Formula	Space group	System	Method	Remark	Result
InPd4SnY2	P-3m1	-	ML-r²SCAN	-	formation energy from the elements -0.89 eV/atom
I4/mmm RbAgO(100) on R-3m Sr3V2O8(01-12)	-	-	ML-r²SCAN+rVV10 with HSE06 band edges	-	valence band step from Sr3V2O8 to RbAgO 2.09 eV
Zn(0001)/rock salt-structured NaF(110) interface	-	-	ML-r²SCAN+rVV10	this method failed a lab check	work of interfacial separation per unit area 0.48 J/m²
Cu2Ga17Pt4RuZn6	P4/mmm	-	ML-r²SCAN	-	shear elastic modulus 31.8 GPa
In(110) (I4/mmm)/CdP2(100) (Pna21) interface	-	-	ML-r²SCAN+rVV10 with HSE06 band edges	this method failed a lab check	electron Schottky barrier 1.15 eV
ThH2I2	R-3m	at 300 K	ML-r²SCAN+rVV10	-	isotopically pure κph 7.4 W/m-K
(100)-oriented MnS3Sc surface	Pnma	-	ML-r²SCAN	-	IP 5.92 eV
Ti2CdP	P63/mmc	(0001) surface	ML-r²SCAN	-	work function Φ 4.22 eV
(011)-oriented SV8 surface	Cccm	-	an ML model of the study of adsorption in HSE06+D4 (starting from r²SCAN's structures)	-	HSE06+D4 adsorption energy of oxygen -3.09 eV
C22H18Br4O4	C2/m	-	ML-HSE06	-	estimated band-gap energy 3.25 eV
K2Ag2HgCl6	C2/m	-	ML-r²SCAN+rVV10	-	average electron effective mass 0.58 m_0
Pm-3m NbRh3(110) on P63mc BeO(10-10)	-	-	ML-r²SCAN+rVV10 with HSE06 band edges	this method failed a lab check	electron Schottky barrier 4.96 eV